Properties predicted by machine learning for real and hypothetical materials (not calculations):

Calculations on CdGeAsP [I2₁2₁2₁, orthorhombic] (calculated at 300 K) with ML-r2SCAN yield a lattice thermal conductivity κ_pure of isotopically pure material of 8.6 W/(m·K).